Estimates, from a fitted model

Columns: ML-estimated band gap energy [electron volts]; ML-estimated polycrystalline shear modulus [gigapascals]; ML-estimated volume per atom [Å³]; ML-estimated modulus of compression [GPa]
MgSnBP3 = 1.6 38.7 20 78
Gd4TiSe3.84S0.16O4 = 0.37 37.9 19.5 80
gadolinium bismuth iodide (GdBiI6) = 2.0 7.3 43 13
Sr2AsSbSe5 (P21) = 1.3 17.0 28 34
lithium beryllium lanthanum oxide (Li2Be4La4O11) = 5.8 70 11.2 120
AuGeSe2 = 1.1 14.2 24 31
aluminum indium nitride (Al0.97In0.03N) = 5.7 126 10.6 210
LaCsSiS4 = 4.0 13.6 28 24
CaClS2 = 2.7 14.6 24 29
Lu3SbO7 = 4.7 91 12.7 170
RbCuCl0.75Br2.25 = 1.8 7.2 29 15
silver cadmium indium selenide (AgCdInSe3) = 1.5 13.9 28 47
gadolinium lanthanum hydride (Gd0.25La0.75H3) = 2.1 44.0 11.1 70
europium gadolinium niobium oxide (Eu0.7Gd0.3NbO4) = 4.3 62 12.7 160
Rb3Bi2C3I6Cl15 = 2.8 4.62 33 10
NaSr3Hg3Au3O9F4 = 2.4 25.1 15.5 76
strontium titanium manganese oxide (SrTi0.2Mn0.8O3) = 2.2 82 11.6 140
Na2KSn0.3Ge0.7S4 (I-4) = 3.1 9.6 25 23
Cs0.9Rb0.1Ag5Te3 = 0.66 11.0 28 32
barium scandium selenide (BaSc2Se4) = 1.7 31.0 26 58
Nd(InSe2)3 = 1.0 22.1 26 50
sodium potassium yttrium iodide (NaK2YI6) (P2_1/c) = 3.6 6.5 41 13
BaBrF0.3Cl0.7 = 6.6 15.6 30 34
Sr3Ir(CO)3 = 2.2 29.0 17.0 74
Fe0.08Cr0.92F3 = 3.2 40.5 12.0 32
Ce3Sn2S8Br = 1.9 25.9 24 54
La3O4F = 5.4 53 16.6 120
copper molybdenum oxide (Cu2Mo3O8) = 0.56 71 10.9 190
K3Se11Sb2 = 1.8 8.6 30 16
strontium lutetium aluminum oxide (Sr0.12Lu2.88Al5O12) = 6.8 111 10.6 190
Sr5Cu2Ge3S12 = 2.6 25.2 23 51
Er0.01Al0.99GaZn2O5 = 4.3 65 10.7 170